Machine-learning estimates, not calculations

estimated r²SCAN+rVV10 run on P-4m2 InGaSb2(100) [zincblende (110)] on Pnma Sr2Si(100) finished: work of separation W_sep = 1.12 J/m²